Surrogate-model predictions (not calculations).

We ran ML-r2SCAN on NiZn7Si8N16 [P1] and found that its estimated VBM–CBM gap is 1.00 eV.
We ran ML-HSE06 on HfAl2O5 [P3_121] and found that its estimated VBM–CBM gap is 6.10 eV.
We ran ML-PBEsol on a Hf2TiN(114) slab [Immm] and found that its E_surf is 2.12 J/m².
We ran ML-HSE06 on the (101) surface of CuInGa4Se8 [P-42m] (from the bulk band edges) and found that its VBM depth below vacuum is 6.03 eV.
When Pd3Mg13 [Amm2] is calculated with ML-r2SCAN, the formation energy is -0.30 eV per atom.
We ran ML-r²SCAN with HSE06's shift on amorphous P0.62Mg0.38O1.93 (remark: a learned potential made the glass; this method failed a lab check) and found that its estimated E_g (Tauc) is 7.16 eV.
When Ga at infinite dilution in bcc Mo is calculated with ML-r2SCAN, the enthalpy of solution from the pure element is -0.22 eV.
When cubic ZrN(100) deposited on cubic TiNiSn(110) is calculated with ML-r²SCAN+rVV10 with HSE06 band edges (remark: this method failed a lab check), the n-type barrier height is 0.22 eV.
We ran ML-r2SCAN on BaSr2(PO4)2 [R-3m] and found that its m_e* is 1.15 m0.
When Zn10CoSn2Pd2Ru3 [Pmn2_1] is calculated with ML-r2SCAN, the bulk modulus K is 135 GPa.
We ran ML-r²SCAN+D3 on amorphous As44Te50Se6 (remark: a learned potential made the glass) and found that its energy of formation per atom is 0.11 eV per atom.
When the (21-30) surface of Zr5Ge3B [P63/mcm] is calculated with ML-r2SCAN, the E_surf is 1.82 J/m².
When a Mg4Si5Ni6O20(110) slab [I4mm] (from the bulk band edges) is calculated with ML-r2SCAN, the VBM depth below vacuum is 6.31 eV.
We ran ML-r²SCAN+rVV10 on a RbK2LaSeS2(100) slab [P2_1/m] and found that its VBM depth below vacuum is 3.25 eV.
When amorphous Ta0.52Si0.34Sc0.14O2.19 is calculated with ML-r2SCAN (remark: a learned potential made the glass), the energy of formation per atom is -3.03 eV per atom.
We ran ML-r2SCAN on Sr6Zr3Nb3AgO20 [Fm-3m] and found that its bulk modulus K is 157 GPa.